| crystal | symmetry | method | remark | result |
|---|---|---|---|---|
| Rh(001) on top of NaCl(001) | - | ML-r2SCAN+rVV10 with HSE06 band edges | - | electron barrier height 2.7 eV |
| Cu₂MoO₅ | Pnma | ML-r2SCAN+U and HSE06 | - | εs 9 |
| NaAc3CdO6 | R-3c | ML-DFT-HSE06 | - | high-frequency dielectric constant ε∞ 3.9 |
| ScLa₄In₅ | P4/mmm | ML-DFT-r2SCAN | - | intraband plasma frequency 2.9 eV |
| C13H8ClF2NO | P-1 | ML-r2SCAN+rVV10 | - | ΔEf -0.2 eV/atom |
| InGaSb (62.5% In)/InGaSb (68.75% In) heterojunction (substrate: InAs(110)) | - | ML-HSE06+SOC | this method failed a lab check | conduction band offset Ec(In₀.₆₈₇₅Ga₀.₃₁₂₅Sb) − Ec(In₀.₆₂₅Ga₀.₃₇₅Sb) 0.0 eV |
| ordered Al₀.₂₅In₀.₂₅Ga₀.₅ | P4mm | ML-DFT-r2SCAN | - | intraband plasma frequency 9.6 eV |
| Pd2Ga on ZnO(000-1) | - | ML-r2SCAN with HSE06 band edges | this method failed a lab check | electron barrier height 0.4 eV |
| perovskite GdScO₃(001) deposited on tetragonal PbTiO₃(100) | - | ML-r2SCAN+rVV10 | this method failed a lab check | ideal work of separation (W_sep) 2.3 J/m^2 |
| Ba₃Re on top of a-HfO₂, interfacial oxygen 7 nm⁻² | - | ML-DFT-r2SCAN | a learned potential made the glass | unrelaxed work of separation 2.7 J/m^2 |
| hafnium aluminum tantalum zirconium oxide glass (Al/(Hf+Al+Ta+Zr) = 0.28, Ta/(Hf+Al+Ta+Zr) = 0.16, Zr/(Hf+Al+Ta+Zr) = 0.13) | - | ML-DFT-r2SCAN | a learned potential made the glass | static dielectric constant 17 |
| LiS₂AsO₉ | C2/c | ML-DFT-r2SCAN | - | ΔEf -1.4 eV/atom |
| RuC₁₂H₁₂ | P31c | ML-DFT-r2SCAN | - | estimated bandgap 3.1 eV |
| Ba2Rh4InSb3 | P-4m2 | ML-DFT-r2SCAN | - | estimated bandgap 0.0 eV |
| FrNaSi2S5 | C2/c | ML-DFT-r2SCAN | - | shear modulus 7 GPa |
| Li₂MgMnSi₂ | I4̄2d | ML-DFT-HSE06 | - | estimated bandgap 0.0 eV |